Task: estimate the ML-r2SCAN+rVV10 result for Bi9 Hg1 In2 Se15 (space group #12).
Answer: reflectance (550 nm) 50 %

Task: estimate the ML-r2SCAN meta-GGA result for As2 Ca1 Ge2 (space group #139).
Answer: reflectance (550 nm) 45 %

Q: What does ML-r2SCAN+rVV10 give for Y6Au2S (space group P21/c)?
A: The reflectance (550 nm) is 49 %.

Q: What does ML-r2SCAN meta-GGA give for Au4 La1 Mg2 Sb1 (space group #166)?
A: The reflectance (550 nm) is 61 %.

Task: estimate the ML-r2SCAN meta-GGA result for Al4 Ba2 In3 Sn1 (space group #115).
Answer: reflectance (550 nm) 60 %

Q: What does ML-r2SCAN meta-GGA give for Ba1 Nb2 O6 Ta2 (space group #123)?
A: The reflectance (550 nm) is 40 %.

Q: What does ML-r2SCAN meta-GGA give for Al5 Hf1 Zn2 (space group #12)?
A: The reflectance (550 nm) is 65 %.

Q: What does ML-r2SCAN meta-GGA give for Fe4 Sr1 Ti8 (space group #139)?
A: The reflectance (550 nm) is 54 %.

Q: What does ML-r2SCAN meta-GGA give for TaV4Rh (space group F-43m)?
A: The reflectance (550 nm) is 64 %.

Q: What does ML-r2SCAN meta-GGA give for S1 Sn3 (space group #82)?
A: The reflectance (550 nm) is 52 %.

Task: estimate the ML-r2SCAN meta-GGA result for PdAg8Au3 (space group P2/m).
Answer: reflectance (550 nm) 72 %

Task: estimate the ML-r2SCAN meta-GGA result for AgZrAu (space group P63/mmc).
Answer: reflectance (550 nm) 61 %

Task: estimate the ML-r2SCAN meta-GGA result for Bi1 O6 Pd3 (space group #65).
Answer: reflectance (550 nm) 37 %

Q: What does ML-r2SCAN meta-GGA give for Cu5 Pt5 Y2 (space group #47)?
A: The reflectance (550 nm) is 61 %.

Q: What does ML-r2SCAN meta-GGA give for Nd2Ir4GaTi3 (space group P4mm)?
A: The reflectance (550 nm) is 50 %.

Task: estimate the ML-r2SCAN meta-GGA result for Ca3 Pd1 (space group #63).
Answer: reflectance (550 nm) 67 %